Surrogate-model predictions for known or invented materials (not first-principles results).

Ta6Nb4O7 [P4/mmm] was studied in ML-DFT-r2SCAN, where its intraband plasma frequency equals 3.71 eV. Within ML-r2SCAN+D4, monoclinic WP2O7 [P21/c] (remark: without LO-TO splitting) is found to have a top zone-centre optical mode of 1277 cm-1. Within ML-r2SCAN+rVV10, a R-3m RbSmO2(10-11)/I4/mcm Ba3TiS5(001) stack (remark: this method failed a lab check) is found to have a W_sep of 0.81 J/m2. Within ML-HSE06 with spin–orbit coupling, the Zn0.625Mg0.375S0.875Se0.125/MgTe heterojunction, pseudomorphic on GaAs(001) (remark: this method failed a lab check) is found to have a valence band offset Ev(first layer) − Ev(second layer) of -1.39 eV. Within ML-DFT-r2SCAN, PtSi on In2AsP(110) is found to have an interfacial energy σ of 0.65 J/m2. Within ML-r2SCAN+rVV10, amorphous Sb62As38 (remark: a learned potential made the glass) is found to have a dens. of 5.87 g/cc. Within ML-DFT-r2SCAN, an orthorhombic Hf4Sc3Be5InCu(010) slab [Cmc21] is found to have a work function φ of 3.49 eV. a Fm-3m HfC(100)/R-3m BaSiF6(11-20) stack was studied in ML-r2SCAN+rVV10 (remark: this method failed a lab check), where its W_sep equals 0.46 J/m2. Within ML-r2SCAN+rVV10, a P6422 TaSi2(0001)/Fm-3m TiC(100) stack, coincidence cell 2 (remark: this method failed a lab check) is found to have a W_sep of 3.12 J/m2. Within an ML model of a dielectric-dependent hybrid with spin–orbit coupling, the BaZrSe3/La0.5Bi0.5YO3 heterojunction, pseudomorphic on KTaO3(001) (remark: this method failed a lab check) is found to have a valence band offset Ev(first layer) − Ev(second layer) of -0.78 eV. Within ML-DFT-HSE06, arsenic-site antimony (SbAs) in tetragonal scandium arsenate [I41/amd] (remark: further charges may be stable) is found to have a (+1/0) thermodynamic transition level above the valence band edge of 1.26 eV. Within ML-DFT-r2SCAN, MgScNH2 [I422] is found to have an electron effective mass of 0.63 m0.